Rough figures, taken from calculations and perturbed at random

alpha-Al2O3, Ga_Al-Ti_Al pair | approximate HSE06 (remark: some electrons of Ga_Al(-2) may be the host's own) | binding energy (positive if they attract) (Ga_Al(-2) + Ti_Al(-1) → Ga_Al–Ti_Al(-3)) -0.58 eV
hexagonal GaN, Ge_Ga-Mg_Ga pair | approximate HSE06 | neutral-state association energy 3.78 eV
4H-SiC, interstitial H next to interstitial N | approximate HSE06 (remark: N_i can rearrange into a lower defect) | neutral binding energy 3.73 eV
monoclinic HfO2, Mg_Hf-Ti_Hf complex | approximate HSE06 | energy gain upon Mg_Hf(0) + Ti_Hf(0) → Mg_Hf–Ti_Hf(0) 0.04 eV
β-Ga2O3 (C2/m), H_i defect with Li on the Ga sublattice as its nearest neighbour | approximate HSE06 | binding energy (positive if they attract) (Li_Ga(-2) + H_i(+1) → Li_Ga–H_i(-1)) 1.21 eV
bulk hexagonal BN, Si in place of one B atom paired with the B vacancy | approximate HSE06 (remark: v_B can rearrange into a lower defect) | Fermi-level-dependent binding energy at mid-gap 2.26 eV
monoclinic ZrO2, nearest-neighbour pair of one Sc atom in place of a host Zr atom and a single Mg atom replacing Zr | approximate HSE06 | stabilization energy of the pair in Mg_Zr(0) + Sc_Zr(-1) → Mg_Zr–Sc_Zr(-1) 0.3 eV
diamond cubic Si (Fd-3m), N_Si-O_i complex | approximate HSE06 | binding energy for N_Si(+1) + O_i(0) → N_Si–O_i(+1) 1 eV
zircon-type HfSiO4, Ti replacing a Hf atom paired with the O vacancy | approximate HSE06 | binding energy in the neutral charge state 0.57 eV
cubic Sc2O3 (Ia-3), N substituting for O next to the N_O substitutional defect | approximate HSE06 | binding energy of the +3 complex 4 eV
bixbyite In2O3 (Ia-3), substitutional molybdenum on the indium sublattice next to interstitial fluorine | approximate HSE06 (remark: F_i can rearrange into a lower defect) | binding energy in the neutral charge state 2.77 eV
wurtzite ZnO, lithium substituting for zinc next to tin at a zinc site | approximate HSE06 (remark: Li_Zn probably holds its hole too weakly here) | binding energy of the complex formed via Li_Zn(-1) + Sn_Zn(+2) → Li_Zn–Sn_Zn(+1) 1.25 eV
zinc-blende InP, Si_In-V_In complex | approximate HSE06 (remark: Si_In–v_In(+1) can rearrange into a lower defect; the host may rearrange around Si_In–v_In(+1); Si_In–v_In can rearrange into a lower defect; v_In(0) can rearrange into a lower defect; the host may rearrange around v_In(0); v_In can rearrange into a lower defect) | energy gain upon Si_In(+1) + v_In(0) → Si_In–v_In(+1) 0.09 eV
HfZrO4 (Pc), Sc on the Hf site paired with a Ta atom occupying a Hf site, an ordered alloy | approximate HSE06 (remark: some electrons of Sc_Hf–Ta_Hf(-4) may be the host's own; some electrons of Ta_Hf(-3) may be the host's own) | complex binding energy for total charge -4 -0.27 eV
diamond-cubic Ge (Fd-3m), nearest-neighbour configuration of Bi substituting for Ge and P occupying one Ge site | approximate HSE06 | binding energy (positive if they attract) (Bi_Ge(+1) + P_Ge(+1) + 2 e⁻ → Bi_Ge–P_Ge(0)) 0.59 eV
cubic Y2O3, Hf_Y-V_Y complex | approximate HSE06 | complex binding energy for total charge -2 1.05 eV